Crystal  Space group  Theory  Remark  Result
Au(001)/GeO2(110) (rutile type)  -  ML-r2SCAN+rVV10 with HSE06 band edges  -  electron Schottky barrier 0.50 eV
rhombohedral Co2 Mg3 O6  R-3c  ML-hybrid DFT (HSE06)  -  estimated band gap 3.77 eV
La6CP2  P21/c  ML-r2SCAN+rVV10  -  formation energy from the elements -0.86 eV per atom
a-Fe76Zr18W6  -  ML-DFT (r2SCAN)  a learned potential made the glass  density 8.26 g/cm3